Output of a DFT surrogate for materials that may not exist.

ML-r²SCAN run on TaZr₂Ru₅B₂ in P4/mbm finished: permittivity at 633 nm (ε1) = 22
ML-r²SCAN run on MgMoB₄ in Pbam finished: permittivity at 633 nm (ε1) = 7
ML-r²SCAN run on Sr₂Co₄SnP₃ in P4̄m2 finished: permittivity at 633 nm (ε1) = -1
ML-r²SCAN run on Er₆Cu₆BeSi₅ in P31m finished: permittivity at 633 nm (ε1) = 0
ML-r2SCAN+rVV10 run on Sr₂PaF₅ in I4/mmm finished: permittivity at 633 nm (ε1) = 2
ML-r²SCAN run on Sc₃TiC₂Se₂ in P3m1 finished: permittivity at 633 nm (ε1) = 13
ML-r²SCAN run on Zr₄Ni₂Ir₅Rh₃ in Pmmm finished: permittivity at 633 nm (ε1) = 8
ML-r2SCAN+U run on B2Fe2O7 in I4/mmm finished: permittivity at 633 nm (ε1) = 3
ML-r²SCAN run on Zr₂NiAl in P4/mmm finished: permittivity at 633 nm (ε1) = 1
ML-r²SCAN run on Y₃ScTiZn₂In in Amm2 finished: permittivity at 633 nm (ε1) = -2
ML-r²SCAN run on ScZrFeRh in P4mm finished: permittivity at 633 nm (ε1) = 2
ML-r²SCAN run on ScTi₄N₅ in C2/m finished: permittivity at 633 nm (ε1) = -7